Rough figures, taken from calculations and perturbed at random

Calculations on Si_i diffusion in θ-Al2O3 (C2/m, No. 12) (net charge 0) with approximate DFT-r2SCAN yield a migration barrier (along [0 1 0]) of 0.49 eV.